1. interface of InP with In0.375Al0.625As0.75P0.25 on InP0.25Sb0.75(001): ML-HSE06 with spin–orbit coupling (remark: this method failed a lab check) hole barrier from the first layer into the second layer -0.10 eV
2. Hg0.5625Zn0.4375S/Si on Si0.96875Sn0.03125(001): ML-HSE06 with spin–orbit coupling (remark: this method failed a lab check) hole barrier from the first layer into the second layer -0.52 eV